Task: estimate the ML-r²SCAN result for VK3O3S (P2_1/m).
Answer: electronic contribution to the dielectric constant 2.89

Task: estimate the ML-HSE06 result for palladium ruthenium fluoride (Pd2RuF8) (C2/m).
Answer: electronic contribution to the dielectric constant 3.20